Machine-learning estimates, not calculations

ML-r²SCAN+rVV10 run on Ca (001)/Al2O3 (01−12) (corundum type) interface (remark: this method failed a lab check: a work of adhesion's change between two substrates) finished: work of separation = 1.21 J/m²
ML-r²SCAN+rVV10 run on P42/mnm CrO2(110) on F-43m InAs(110) (remark: this method failed a lab check: work of separation) finished: work of separation = 1.3 J/m²
ML-r²SCAN+rVV10 run on monoclinic Nb6C5 (11-1)/orthorhombic IrGe (001) junction finished: work of separation = 3.47 J/m²
ML-r²SCAN+rVV10 run on ζ-Fe2N-type V2C (110)/γ-Ni (100) junction finished: work of separation = 4.86 J/m²
ML-r²SCAN+rVV10 run on Pm-3m NbRh3(111) on P6222 NbSi2(0001) finished: work of separation = 5.13 J/m²
ML-r²SCAN+rVV10 run on cubic YPd3 (110)/tetragonal Sr2TiO4 (001) junction (remark: this method failed a lab check: work of separation) finished: work of separation = 1.57 J/m²
ML-r²SCAN+rVV10 run on Pm-3m ScRh3(111) on P-3m1 ZrS2(0001) (remark: this method failed a lab check: work of separation) finished: work of separation = 1.79 J/m²
ML-r²SCAN+rVV10 run on Pnma NiGe(001) on P63mc ZnO(10-10) (remark: this method failed a lab check: work of separation) finished: work of separation = 1.51 J/m²
ML-r²SCAN+rVV10 run on tetragonal ZnCN2 (110)/hexagonal SrAs (10-10) junction finished: work of separation = 0.93 J/m²
ML-r²SCAN+rVV10 run on cubic ZrIr3 (100)/cubic ZnAl2O4 (100) junction (remark: this method failed a lab check: work of separation) finished: work of separation = 3.14 J/m²
ML-r²SCAN+rVV10 run on orthorhombic Ir2Si (100)/hexagonal LaCu2 (10-11) junction finished: work of separation = 3.52 J/m²
ML-r²SCAN+rVV10 run on TiN (001)/ZrO2-ended cubic perovskite-type BaZrO3 (001) interface (remark: this method failed a lab check: a work of adhesion's change between two substrates) finished: work of separation = 1.01 J/m²
ML-r²SCAN+rVV10 run on cubic Mo3Ge (100)/orthorhombic IrGe (001) junction finished: work of separation = 3.72 J/m²
ML-r²SCAN+rVV10 run on Pm-3m KMgH3(110) on Pnnm RuSb2(110) finished: work of separation = 0.63 J/m²
ML-r²SCAN+rVV10 run on Tl(0001) on V-ended SrVO3(001) (cubic perovskite structure) (remark: this method has passed no lab check, and failed one on pairs that react) finished: work of separation = 0.7 J/m²
ML-r²SCAN+rVV10 run on cubic Li2Te (111)/tetragonal AlInP2 (100) [zincblende (110)] junction finished: work of separation = 0.5 J/m²
ML-r²SCAN+rVV10 run on orthorhombic YGe (001)/cubic HfB12 (100) junction finished: work of separation = 2.66 J/m²
ML-r²SCAN+rVV10 run on tetragonal Zr3Te (110)/ilmenite-type CaSnO3 (10-14) junction (remark: this method failed a lab check: work of separation) finished: work of separation = 2.85 J/m²
ML-r²SCAN+rVV10 run on tetragonal Zr9S2 (101)/cubic Sr3SnO (100) junction finished: work of separation = 1.91 J/m²
ML-r²SCAN+rVV10 run on Ag (001)/calcite-type CaCO3 (10−14) interface (remark: this method failed a lab check: a work of adhesion's change between two substrates) finished: work of separation = 0.53 J/m²
ML-r²SCAN+rVV10 run on orthorhombic SrCO3 (100)/orthorhombic Ca3VN3 (010) junction finished: work of separation = 0.97 J/m²
ML-r²SCAN+rVV10 run on cubic BAs (111)A/cubic Ge (111) junction finished: work of separation = 2.09 J/m²
ML-r²SCAN+rVV10 run on hexagonal MoP (10-11)/cubic ScAl3 (100) junction finished: work of separation = 3.45 J/m²
ML-r²SCAN+rVV10 run on cubic YZn (100)/cubic PdCu3 (110) junction finished: work of separation = 4.05 J/m²
ML-r²SCAN+rVV10 run on B2 LiTl (111)/cubic CaO (100) junction (remark: this method failed a lab check: work of separation) finished: work of separation = 0.87 J/m²
ML-r²SCAN+rVV10 run on CuZn (110)/aluminium diboride-type ScB2 (10−11) interface (remark: this method has passed no lab check, and failed one on pairs that react) finished: work of separation = 2.69 J/m²
ML-r²SCAN+rVV10 run on Fd-3m LuRh2(110) on P6/mmm ZrB2(11-20) finished: work of separation = 4.76 J/m²
ML-r²SCAN+rVV10 run on trigonal SrMg2Bi2 (0001)/orthorhombic Cs2Se3 (110) junction finished: work of separation = 0.43 J/m²
ML-r²SCAN+rVV10 run on hexagonal Nb2GaC (0001)/trigonal Ge2Sb2Te5 (0001) junction (remark: this method failed a lab check: work of separation) finished: work of separation = 2.5 J/m²
ML-r²SCAN+rVV10 run on hexagonal Nb3S4 (10-10)/cubic SrTiO3 (110) junction (remark: this method failed a lab check: work of separation) finished: work of separation = 1.41 J/m²
ML-r²SCAN+rVV10 run on tetragonal NbP (001)/tetragonal TiAlN2 (110) [rock salt (100)] junction finished: work of separation = 2.55 J/m²
ML-r²SCAN+rVV10 run on body-centered cubic Nb (100)/cubic ThN (100) junction finished: work of separation = 2.78 J/m²